A fitted model's guesses for known or invented materials.

the Ti5NbB6(131) surface in C2/m was studied in ML-r2SCAN, where its E_vac − E_F equals 4.19 eV.
Within an ML model of a dielectric-dependent hybrid with spin–orbit coupling, KNbO3/Sr0.5Ba0.5GeO3 on SrZr0.25Sn0.75O3(001) (remark: this method failed a lab check) is found to have a valence band discontinuity ΔE_v (positive if higher in KNbO3) of -0.17 eV.
amorphous Hf85B15 oxynitride with 19% N was studied in ML-r2SCAN+rVV10 (remark: a learned potential made the glass), where its Young's modulus E equals 147 GPa.
ordered Ca2TlBr2.5Cl2.5 in Cmcm was studied in ML-r2SCAN+rVV10 (remark: without LO-TO splitting), where its ω_max(Γ) equals 270 cm^-1.
Within ML-r2SCAN+rVV10 with HSE06 band edges, a hexagonal Co(0001)/trigonal Ac2O3(0001) Schottky contact (remark: this method failed a lab check) is found to have a barrier height Φ_Bn of 1.87 eV.
amorphous Ta–Pb–Ge–O (18.8 at.% Ta, 8.2 at.% Pb, 5.9 at.% Ge and 67.1 at.% O) was studied in ML-r2SCAN (remark: a learned potential made the glass), where its ε_s equals 17.4.
Within ML-r2SCAN+rVV10 and HSE06, C5H5N2NaO4 in P-1 is found to have a low-frequency dielectric constant of 4.54.
cubic Ni3Ge(110)/monoclinic MoTe2(001) was studied in ML-r2SCAN+rVV10 (remark: this method failed a lab check), where its work of separation equals 1.88 J/m^2.
Within ML-r2SCAN+rVV10, the (001) surface of FeIn2Te4 in Cm is found to have a VBM depth below vacuum of 4.69 eV.
crystalline V3AlN4 on an a-ZrO2 substrate was studied in ML-r2SCAN (remark: a learned potential made the glass; this method failed a lab check), where its effective gate work function φ_m,eff equals 3.71 eV.
Ag2CuRuO4 in P4/nbm was studied in ML-r2SCAN+U, where its effective mass of electrons equals 1.81 m₀.
GaC4N2H4I3 in P-1 was studied in ML-r2SCAN+rVV10, where its m_h* equals 2.90 m₀.
Within ML-r2SCAN, Ta5Al2P in I422 is found to have a shear modulus of 127 GPa.
Within ML-PBEsol, Na3Mg3Hf6Ta2N14 in R3 is found to have a ΔH_f of -1.40 eV/atom.
NiCr2TiO6 in R3 was studied in ML-HSE06, where its ion-clamped dielectric constant equals 5.38.
Within ML-r2SCAN+rVV10, amorphous Al–Si–O (38.6 at.% Al, 1.2 at.% Si and 60.2 at.% O) (remark: a learned potential made the glass) is found to have a density of 3.16 g/cm^3.
Within ML-r2SCAN+rVV10, C8H4CuN4CoS4 in P42/mmc (evaluated at temperature T = 300 K) is found to have a lattice thermal conductivity without isotope scattering of 1.47 W/m·K.
Within ML-G0W0 with spin-orbit coupling, HfBiIn4 in C2/m is found to have an estimated energy gap of 0.46 eV.
Within ML-r2SCAN+rVV10, CsCu3S2 in P-3m1 is found to have a m_h* of 0.85 m₀.
Within ML-r2SCAN+rVV10, amorphous Si–Al–B–O (15.2 at.% Si, 13.3 at.% Al, 8.5 at.% B and 63 at.% O) (remark: a learned potential made the glass) is found to have a formation energy per atom (E_form) of -2.92 eV/atom.
Within ML-r2SCAN, Tl2CdSiSe4 in I-42m (at 300 K) is found to have a lattice thermal conductivity without isotope scattering of 0.45 W/m·K.
Within ML-HSE06, the point defect V(Cd) in Cd3SSe2 in Cc (remark: further charges may be stable) is found to have an acceptor ionization energy (−1/0) of 0.79 eV.
amorphous Al–Si–Zr–P–O (12.9 at.% Al, 12.2 at.% Si, 5.9 at.% Zr, 3.8 at.% P and 65.2 at.% O) was studied in ML-r2SCAN+rVV10 (remark: a learned potential made the glass), where its formation energy per atom (E_form) equals -3.09 eV/atom.
Within ML-r2SCAN, quasi-harmonic to first order, Hf2ZrAlC in Pmma is found to have a mean linear thermal expansion coefficient at 300 K from r2SCAN of 6.2 ppm/K.
Within ML-r2SCAN, the MgZnSnIrNbO8(101) surface in P212121 is found to have a specific surface energy of 1.25 J/m^2.
Within ML-r2SCAN+rVV10, amorphous Al–K–Hf–O (22.9 at.% Al, 13.6 at.% K, 7.5 at.% Hf and 56 at.% O) (remark: a learned potential made the glass) is found to have a density of 3.92 g/cm^3.
The (103) surface of Y6InSi2 in Immm was studied in ML-r2SCAN, where its specific surface energy equals 1.21 J/m^2.
Within ML-r2SCAN+rVV10, the Li2Ca5B4Se8(0001) surface in P-3m1 is found to have a VBM depth below vacuum of 4.53 eV.
an AlSb/InxGa1−xSb (x = 0.4375) heterostructure, (001) orientation, at the in-plane lattice constant of GaSb was studied in ML-HSE06 with spin–orbit coupling (remark: this method failed a lab check), where its conduction band discontinuity ΔE_c (positive if higher in In0.4375Ga0.5625Sb) equals -0.56 eV.
Within ML-HSE06 with spin–orbit coupling, an Al0.0625Ga0.9375As0.5Sb0.5/AlxGa1−xSb (x = 0.4375) heterostructure, (001) orientation, at the in-plane lattice constant of InAs (remark: this method failed a lab check) is found to have a valence band discontinuity ΔE_v (positive if higher in Al0.0625Ga0.9375As0.5Sb0.5) of 0.03 eV.
Within ML-r2SCAN, TlTeO3Cl in R-3m is found to have a m_h* of 2.19 m₀.
Within ML-r2SCAN, AlP(001) covered by Zr2Ga is found to have an interfacial energy σ of -0.02 J/m^2.